Machine-learning estimates, not calculations

With estimated HSE06, we obtain for the first-neighbour pair formed by As occupying one O site and the V_Mg defect in rock-salt MgO an energy lowering upon pairing, As_O(+4) + v_Mg(0) → As_O–v_Mg(+4) of 6.1 eV.
With ML-HSE06, we obtain for a complex of P at a B site and substitutional Sr on the B sublattice in h-BN (remark: shallow levels aren't counted) a +2/+1 thermodynamic level (from VBM) of 0.66 eV.
With ML-estimated HSE06, we obtain for the W_Ga-Be_i complex in wurtzite GaN (P63mc) (remark: shallow levels aren't counted) a (+3/+2) level measured from the valence band maximum of 1.64 eV.
Calculations on interstitial vanadium diffusion in bixbyite yttrium(III) oxide (#206) (+3 charge state) with ML-predicted r²SCAN yield a migration barrier of 1.87 eV.